Machine-learning estimates, not calculations

## TaN(10-11) [P-6m2]/CaSnF6(11-20)
ML-r2SCAN+rVV10 results
remark: this method failed a lab check: work of separation
work of separation: 3.1 J/m²

## Pt(111)/ScPt3(110)
ML-r2SCAN+rVV10 results
work of separation: 4 J/m²

## P42/mnm TiO2(110) on Fm-3m Mg2Ge(110)
ML-r2SCAN+rVV10 results
work of separation: 1.7 J/m²

## MoP(10-11)/Ba2Nb5O9(001)
ML-r2SCAN+rVV10 results
work of separation: 1.9 J/m²

## PrNbO4(22-1)/RbLuS2(0001)
ML-r2SCAN+rVV10 results
work of separation: 0.2 J/m²

## ScPt(110)/ZnSnAs2(110)
ML-r2SCAN+rVV10 results
remark: this method failed a lab check: work of separation
work of separation: 1.9 J/m²

## AgScSe2(0001)/InSe(0001) [P-6m2]
ML-r2SCAN+rVV10 results
work of separation: 0.6 J/m²

## Pd(111)/Hf-terminated HfB2(0001) stack
ML-r2SCAN+rVV10 results
remark: this method has passed no lab check, and failed one on pairs that react
work of separation: 5.7 J/m²

## Nb2Se3(10-1)/Co2MnGe(110)
ML-r2SCAN+rVV10 results
work of separation: 1.4 J/m²

## Fd-3m HfW2(111) on Fm-3m PtSn2(110)
ML-r2SCAN+rVV10 results
work of separation: 3.3 J/m²

## CoAl(100)/TiAl(001)
ML-r2SCAN+rVV10 results
work of separation: 7.2 J/m²

## SrNbO3(100)/NaTmS2(10-14)
ML-r2SCAN+rVV10 results
remark: this method failed a lab check: work of separation
work of separation: 1.7 J/m²

## Al(001)/Al-terminated LiAlO2(101) stack
ML-r2SCAN+rVV10 results
remark: this method failed a lab check: a work of adhesion's change between two substrates
work of separation: 1.3 J/m²

## YPd3(111)/Ag3Sn(100)
ML-r2SCAN+rVV10 results
work of separation: 2.7 J/m²

## Pm-3m ThRh3(100) on R-3m Ba2NF(01-12)
ML-r2SCAN+rVV10 results
remark: this method failed a lab check: work of separation
work of separation: 0.9 J/m²

## Tl(0001)/diamond-type C(111) stack
ML-r2SCAN+rVV10 results
remark: this method failed its lab check
work of separation: 0.7 J/m²

## Co2B(101)/MgCl2(0001)
ML-r2SCAN+rVV10 results
remark: this method failed a lab check: work of separation
work of separation: 0.4 J/m²

## Fm-3m LiCl(100) on F-43m InSb(110)
ML-r2SCAN+rVV10 results
work of separation: 0.2 J/m²

## TiN(001)/PtCoO2(01−12) stack
ML-r2SCAN+rVV10 results
remark: this method has passed no lab check, and failed one on pairs that react
work of separation: 2 J/m²

## CaWO4(001)/SrMoO4(112)
ML-r2SCAN+rVV10 results
work of separation: 0.9 J/m²

## Cu(111)/SrCaGe(100)
ML-r2SCAN+rVV10 results
remark: this method failed a lab check: work of separation
work of separation: 1.2 J/m²

## TiSe2(0001)/AgInSe2(110)
ML-r2SCAN+rVV10 results
remark: this method failed a lab check: work of separation
work of separation: 0.2 J/m²

## Sc5Ge3(10-10)/La2GeI2(0001)
ML-r2SCAN+rVV10 results
remark: this method failed a lab check: work of separation
work of separation: 0.8 J/m²

## Zr2InN(0001)/ZnCr2O4(110)
ML-r2SCAN+rVV10 results
remark: this method failed a lab check: work of separation
work of separation: 3.4 J/m²

## ZrSi(001)/Pd(111)
ML-r2SCAN+rVV10 results
work of separation: 4.3 J/m²

## Mo2N(100)/LaRh2(110)
ML-r2SCAN+rVV10 results
work of separation: 3.2 J/m²

## LiH(100)/CuBS2(110)
ML-r2SCAN+rVV10 results
work of separation: 0.4 J/m²

## Hf(0001)/InGaO3(0001)
ML-r2SCAN+rVV10 results
remark: this method failed a lab check: work of separation
work of separation: 4.6 J/m²

## P6/mmm NbB2(0001) on Cmcm CaTi2O4(001)
ML-r2SCAN+rVV10 results
work of separation: 2.6 J/m²

## CsO(010)/ε-GaSe(0001)
ML-r2SCAN+rVV10 results
work of separation: 0.3 J/m²

## LaPd3(100)/BiInO3(110)
ML-r2SCAN+rVV10 results
remark: this method failed a lab check: work of separation
work of separation: 1.6 J/m²

## Pd(111)/MgTiO3(10−14) stack
ML-r2SCAN+rVV10 results
remark: this method failed a lab check: a work of adhesion's change between two substrates
work of separation: 1.2 J/m²